Every entry in this file is a machine-learned estimate of what the listed functional would return, not a calculated or measured result. Some random noise has been added.

Based on ML-predicted r2SCAN, the bulk-to-interface transfer energy (dopant energy at the best interface site minus that in the semiconductor) for interstitial Ta at the interface of Ge(110) with an overlayer of Ni3Ge (remark: an idealized interface) is estimated at -3.05 eV.
With the ML-predicted r2SCAN functional, the energy of segregation (dopant at the optimal interface site minus dopant in the semiconductor) for one Zn atom in place of a host Si atom at the plane of contact between Pd and Si(111) (remark: an idealized interface) works out to -1.9 eV.
System: Ga occupying one Si site where a-Zr0.9Y0.1O1.95 meets Si(100) (remark: an idealized interface; a learned potential made the glass); functional: ML-predicted r2SCAN; segregation energy (dopant energy at the best interface site minus that inside the semiconductor): about -0.1 eV.
Our ML-predicted r2SCAN estimate of the best-site segregation energy (interface minus semiconductor interior) for an interstitial Ta atom at the Ge(100) face beneath a layer of Y2Au (remark: an idealized interface) is about -2.1 eV.
The ML-predicted r2SCAN value of the minimum segregation energy (interface minus semiconductor interior, at the most favourable site) for an interstitial Co atom at the junction of CuSe2 and Si(100) (remark: an idealized interface) is about -1.0 eV.
For a system consisting of a substitutional C atom at the interface of SiGe(110) with an overlayer of TaC (remark: an idealized interface), the ML-predicted r2SCAN dopant segregation energy (best interface site relative to the semiconductor interior, negative if the interface is preferred) is -2.28 eV.
Density functional theory with ML-predicted r2SCAN puts the interface segregation energy (referenced to the dopant inside the semiconductor, negative if the best interface site attracts it) for one Nb atom in an interstitial position located at the SiGe(110)/Co (hcp) boundary (remark: an idealized interface) at about -2.20 eV.
Entry for one Co atom in an interstitial position at the interface that Si(110) forms with YZn (remark: an idealized interface): ML-predicted r2SCAN segregation energy = -2.0 eV.
In the case of the ErSi/Si(110) heterointerface hosting a single Pt interstitial (remark: an idealized interface), the dopant segregation energy (best interface site relative to the semiconductor interior, negative if the interface is preferred) from ML-predicted r2SCAN is about -2.0 eV.
For the minimum segregation energy (interface minus semiconductor interior, at the most favourable site) of substitutional Sn at the plane of contact between Ta2Si and SiGe(100) (remark: an idealized interface), ML-predicted r2SCAN yields 0.34 eV.
Based on ML-predicted r2SCAN, the segregation energy (best interface site versus semiconductor bulk, negative values favour pile-up) for a single Ti interstitial at the boundary between Si(111) and a film of ZrPt3 (remark: an idealized interface) is estimated at -1.9 eV.
ML-predicted r2SCAN predicts the segregation energy (best interface site versus semiconductor bulk, negative values favour pile-up) for an extra Cr atom between lattice sites at the junction of Rh2Ge (Co2Si type) and Ge(111) (remark: an idealized interface) to be -2.38 eV.
Here the dopant segregation energy for an interface between Al and Ge(111) containing In substituting for Ge (remark: an idealized interface) is given by ML-predicted r2SCAN as about -0.5 eV.
For reference, the ML-predicted r2SCAN segregation energy (dopant energy at the best interface site minus that inside the semiconductor) for the Pd/SiGe(110) interface with one S atom in place of a host Si atom (remark: an idealized interface) is -2.01 eV.
Applied to N on a host lattice site in the interfacial region of Ni (fcc)/Si(100) (remark: an idealized interface), ML-predicted r2SCAN gives the segregation energy (energy change on moving the dopant from inside the semiconductor to its most stable interface site) as -2.55 eV.
